{"compound": "YBiO2S", "space_group": "P21/m", "method": "ML-HSE06", "ion-clamped dielectric constant": 5.63}
{"compound": "Ca(111) (Fm-3m)/Ir₂P(111) (Fm-3m) junction", "method": "ML-r2SCAN+rVV10", "remark": "this method failed a lab check", "work of separation [J m-2]": 2.94}
{"compound": "DyMoSi(11-21) surface", "space_group": "No. 189", "method": "ML-r2SCAN", "WF [eV]": 3.73}
{"compound": "Ir(001) on TeO₂(100) (paratellurite structure)", "method": "ML-r2SCAN+rVV10 with HSE06 band edges", "electron barrier height [eV]": 2.35}
{"compound": "CsS₄Ta₂", "space_group": "No. 187", "method": "ML-r2SCAN", "estimated band-gap energy [eV]": 0.00}
{"compound": "GaAs/Al0.5625Ga0.4375As on InP(001)", "method": "ML-HSE06 with spin–orbit coupling", "remark": "this method failed a lab check", "conduction band lineup (second layer measured from the first layer) [eV]": 0.49}
{"compound": "glassy Si₀.₅Zr₀.₅O₀.₉₈N₀.₆₈", "method": "ML-r2SCAN", "remark": "a learned potential made the glass", "static k value": 15.5}
{"compound": "Rh₃Mo/a-SiO₂ interface", "method": "ML-r2SCAN", "remark": "a learned potential made the glass", "work of adhesion Wad for rigid separation [J m-2]": 0.75}
{"compound": "K₃N₃Sn", "space_group": "No. 8", "method": "ML-r2SCAN+rVV10", "E_f [eV per atom]": -0.16}
{"compound": "Ag2In2Se3S", "space_group": "C2", "system": "F on Se's site", "method": "ML-HSE06", "remark": "further charges may be stable", "charge-state transition level (0/+1) referenced to the VBM [eV]": 1.15}
{"compound": "NbOF₃ (niobium oxytrifluoride)", "space_group": "No. 136", "method": "ML-r2SCAN+rVV10", "valence-band hole effective mass [m_e]": 2.12}
{"compound": "Cd3BeSe4", "space_group": "P-43m", "system": "(100) surface", "method": "ML-r2SCAN+rVV10", "ionisation energy [eV]": 5.68}
{"compound": "CMgN₃Y(11-20) surface", "space_group": "No. 160", "method": "ML-r2SCAN", "γ_surf [J m-2]": 1.18}
{"compound": "crystalline IrN on amorphous ZrO2 with 4.5 O/nm² between them", "method": "ML-r2SCAN", "remark": "a learned potential made the glass", "work of adhesion Wad for rigid separation [J m-2]": 3.04}
{"compound": "La₁₂S₃₀Se₂Sn₉", "space_group": "No. 1", "method": "ML-r2SCAN and r2SCAN+rVV10", "low-frequency dielectric constant": 23.4}
{"compound": "CsNiCl3", "space_group": "P63/mmc", "system": "(10-10) surface, from the bulk band edges", "method": "ML-HSE06", "ionisation energy [eV]": 6.74}